All values below are estimates from a machine-learned model of what the named method would give, not calculations or measurements. Some random noise has been added.

According to surrogate r2SCAN+rVV10, the work of separation (relaxed, with the impurity staying on whichever surface gives the lower energy) for the Ag(001)/Al-terminated 211 MAX-structured Ti2AlC(0001) boundary decorated with Zr at an areal density of 10.3 nm^-2 (remark: this method has passed no lab check, and failed one on pairs that react) equals about 2.9 J/m^2.
Entry for K(110)/calcium hexaboride-structured LaB6(111) with 4.00 ML of P between film and substrate (remark: not checked against measurements): surrogate r²SCAN work of separation (relaxed separated slabs minus the joined interface, per unit area, with the impurity on its preferred side) = 0.8 J/m^2.
Q: What is the surrogate r2SCAN+rVV10 relaxed separation energy per unit area for a layer of Ag(001) on a substrate of scheelite-structured HfGeO4(001) with Cl at 1.23 monolayer coverage sandwiched between them (remark: this method failed a lab check: a work of adhesion's change between two substrates)? A: about 0.4 J/m^2.
If you need the impurity-modified work of separation for a layer of CuAu(101) on a substrate of rhombohedral oxyfluoride-structured YOF(0001) with 1.1e15 atoms/cm² of S sandwiched between them (remark: this method failed a lab check: a work of adhesion's change between two substrates), surrogate r2SCAN+rVV10 gives 0.3 J/m^2.
If you need the work of separation (relaxed separated slabs minus the joined interface, per unit area, with the impurity on its preferred side) for a film of Cd(0001) on ZrO2(100) (polar orthorhombic hafnia type) with 2.6e14 N atoms per square centimetre at the interface (remark: this method failed a lab check: a work of adhesion's change between two substrates), surrogate r2SCAN+rVV10 gives 1.0 J/m^2.
Property: work of separation (relaxed, with the impurity staying on whichever surface gives the lower energy); system: an interface holding Zr at 10.7 atoms per nm² between Cu(001) and rock salt-structured ZrN(001) (remark: not checked against measurements); surrogate r²SCAN value: about 2.9 J/m^2.
What does surrogate r²SCAN give for the work of adhesion (energy per area to part the interface into relaxed surfaces, leaving the impurity where the energy is lower) of O-terminated delafossite-structured PtCoO2(0001) covered first with 4.2 atoms/nm² of Cl and then with Rh(111) (remark: not checked against measurements)? 0.10 J/m^2.
Entry for the Cu(001)/ruthenium diboride-structured RuB2(110) boundary decorated with 3.4 atoms/nm² of F (remark: not checked against measurements): surrogate r²SCAN interfacial work of separation = 1.6 J/m^2.
Here the relaxed adhesion energy (work per area to split the interface, minimized over which surface keeps the impurity) for the Ir(111)/HfO2(111) (baddeleyite type) boundary decorated with Cr at 4.1 atoms per nm² (remark: not checked against measurements) is given by surrogate r²SCAN as 1.17 J/m^2.
Surrogate r2SCAN+rVV10 | the Co(0001)/Al-terminated γ-LiAlO2-structured LiAlO2(101) junction incorporating N at an areal density of 10.8 nm^-2 (remark: this method failed a lab check: a work of adhesion's change between two substrates) | relaxed separation energy per unit area | 1.05 J/m^2
Question: For Ag(001) on rutile-structured IrO2(101) with 7.1e14 Cr atoms per square centimetre between them (remark: this method has passed no lab check, and failed one on pairs that react), what is the interfacial work of separation (both surfaces relaxed, impurity retained by the one that binds it more strongly) in surrogate r2SCAN+rVV10? Answer: 2.0 J/m^2.
